Output of a DFT surrogate for possibly hypothetical materials.

* LaSrSi2 (Pnma): ML-r2SCAN least unscreened plasma energy over polarisations 1.37 eV
* GaAu4La2Si3 (#115): ML-r2SCAN elastic constant (C44) 58.8 GPa
* K3Y2AcS6 (C2/m): ML-r2SCAN+rVV10 distance to the next conduction band 0.37 eV
* AgYbSn2O6 (P1), at 300 K: ML-r2SCAN+U frequency below which heat is carried (90%) 155 cm-1
* Al2Ba3Si6O18 (#66): ML-r2SCAN predicted least direct gap 5.42 eV
* Ag3Ti2Er3Ge (#189): ML-r2SCAN unscreened plasma energy of free electrons 1.88 eV
* La2Cr2In (C2/c): ML-r2SCAN plasmonic quality −ε1/ε2 at 633 nm 0.11
* Al9TiZrBa (#186): ML-r2SCAN states at Fermi level 0.364 per eV per atom